TaNbV$_2$NiO$_{10}$ (#139), (1 1 0) slab, from the bulk band edges by ML-r2SCAN+U => valence band maximum below the vacuum level 5.98 eV
BrPO$_4$·H$_2$O (#15), (0 1 0) slab, from the bulk band edges by ML-r2SCAN+U => valence band maximum below the vacuum level 8.02 eV
K$_3$NaSr$_8$Re$_4$N$_{16}$ (#64), (1 1 0) slab, from the bulk band edges by ML-DFT-HSE06 => valence band maximum below the vacuum level 3.67 eV
NiPtF$_6$ (#148), (01$\bar{1}$2) slab, from the bulk band edges by ML-DFT-r2SCAN => valence band maximum below the vacuum level 8.91 eV
Sr$_5$CaS$_6$ (#12), (1 3 1) slab, from the bulk band edges by ML-DFT-HSE06 => valence band maximum below the vacuum level 5.17 eV
ThS$_2$ (#62), (1 0 0) slab, from the bulk band edges by ML-r2SCAN+rVV10 => valence band maximum below the vacuum level 6.44 eV
Ba$_2$La$_3$NbO$_9$ (#11), (0 0 1) slab, from the bulk band edges by ML-DFT-HSE06 => valence band maximum below the vacuum level 4.47 eV
CoP$_2$ (#14), (1 0 0) slab, from the bulk band edges by ML-DFT-HSE06 => valence band maximum below the vacuum level 5.53 eV
Ca8Sb5Br (P21212), (001) surface, from the bulk band edges by ML-r2SCAN+rVV10 => valence band maximum below the vacuum level 3.06 eV
ZnZrO$_3$ (#186), (21$\bar{3}$0) slab, from the bulk band edges by ML-DFT-r2SCAN => valence band maximum below the vacuum level 6.44 eV
Cu3NbS4 (P-43m), (100) surface, from the bulk band edges by ML-DFT-HSE06 => valence band maximum below the vacuum level 5.24 eV
Ac$_3$Ag$_3$As$_4$ (#220), (1 0 0) slab, from the bulk band edges by ML-DFT-HSE06 => valence band maximum below the vacuum level 3.76 eV
C$_8$H$_{18}$O$_{12}$U (#2), (0 1 $\bar{1}$) slab, from the bulk band edges by ML-DFT-HSE06 => valence band maximum below the vacuum level 7.97 eV
Sr$_2$ZrO$_4$ (#55), (0 1 0) slab, from the bulk band edges by ML-DFT-r2SCAN => valence band maximum below the vacuum level 4.39 eV
NiLa$_3$O$_8$ (#45), (0 1 0) slab, from the bulk band edges by ML-DFT-HSE06 => valence band maximum below the vacuum level 6.14 eV
SrCa$_{26}$F$_{54}$ (#225), (1 1 0) slab, from the bulk band edges by ML-DFT-r2SCAN => valence band maximum below the vacuum level 7.74 eV
Cd$_4$Ti$_3$O$_{10}$ (#61), (1 0 0) slab, from the bulk band edges by ML-DFT-r2SCAN => valence band maximum below the vacuum level 6.60 eV
SrAl$_2$S$_4$ (#227), (1 1 0) slab, from the bulk band edges by ML-DFT-r2SCAN => valence band maximum below the vacuum level 5.76 eV
Ce$_2$OS$_2$ (#12), (1 0 0) slab, from the bulk band edges by ML-r2SCAN+rVV10 => valence band maximum below the vacuum level 3.76 eV
FeMnO3 (R-3), (0001) surface, from the bulk band edges by ML-r2SCAN+U => valence band maximum below the vacuum level 4.63 eV
Ba$_4$FeSbO$_8$ (#65), (1 0 0) slab, from the bulk band edges by ML-r2SCAN+U => valence band maximum below the vacuum level 3.23 eV
C$_6$H$_{18}$F$_4$GeP$_2$ (#14), (0 1 0) slab, from the bulk band edges by ML-DFT-HSE06 => valence band maximum below the vacuum level 7.10 eV
NaCd$_2$InS$_4$ (#121), (1 1 2) slab, from the bulk band edges by ML-DFT-HSE06 => valence band maximum below the vacuum level 6.60 eV
Ca$_2$GeO$_4$ (#148), (0001) slab, from the bulk band edges by ML-DFT-HSE06 => valence band maximum below the vacuum level 5.19 eV
CaCsF$_3$ (#62), (1 0 0) slab, from the bulk band edges by ML-DFT-HSE06 => valence band maximum below the vacuum level 9.17 eV
RbNiBr$_3$ (#194), (11$\bar{2}$0) slab, from the bulk band edges by ML-r2SCAN+U+rVV10 => valence band maximum below the vacuum level 6.62 eV
NiI$_2$ (#166), (02$\bar{2}$1) slab, from the bulk band edges by ML-DFT-HSE06 => valence band maximum below the vacuum level 6.58 eV
Na2HfMoO6 (P21/c), (101) surface, from the bulk band edges by ML-DFT-r2SCAN => valence band maximum below the vacuum level 6.51 eV
BaSe (Fm-3m), (110) surface, from the bulk band edges by ML-DFT-HSE06 => valence band maximum below the vacuum level 4.89 eV
Rb3NaV2O7 (C2/m), (310) surface, from the bulk band edges by ML-DFT-r2SCAN => valence band maximum below the vacuum level 6.09 eV
Sn$_2$Ge$_{17}$Te$_2$Se$_5$S$_{12}$ (#15), (1 1 0) slab, from the bulk band edges by ML-DFT-r2SCAN => valence band maximum below the vacuum level 4.91 eV
In2Te3 (P21/c), (100) surface, from the bulk band edges by ML-r2SCAN+rVV10 => valence band maximum below the vacuum level 5.39 eV